- Cs₂CuSnS₄ (No. 7), Pt_S defect: ML-HSE06 (remark: further charges may be stable) (0/-1) defect level above the top of the valence band 1.57 eV
- Ca₃Na₂Zn₂As₄ (No. 164), Tl_Zn defect: ML-HSE06 (remark: further charges may be stable) (0/-1) defect level above the top of the valence band 0.67 eV